At the ML-r²SCAN level, Ra2CuTeO6 (space group I4/mmm, No. 139) shows an electron effective mass m* of 2.3 m_e.
According to ML-r²SCAN, BaReO4Cl (space group C2/m, No. 12) has an electron effective mass m* of 4 m_e.
According to ML-r²SCAN, Rb2Ni2Ge2O7 (space group P-31m, No. 162) has an electron effective mass m* of 0.4 m_e.
According to ML-r2SCAN+rVV10, KRaAs (space group Pnma, No. 62) has an electron effective mass m* of 0.24 m_e.